Estimates for ideal, clean interfaces

## hexagonal NbSi₂(101̄0) on a cubic HfPdSn(100) substrate
ML-estimated r2SCAN+rVV10 results
remark: this method failed a lab check: work of separation
work of separation per unit area: 3.1 J m-2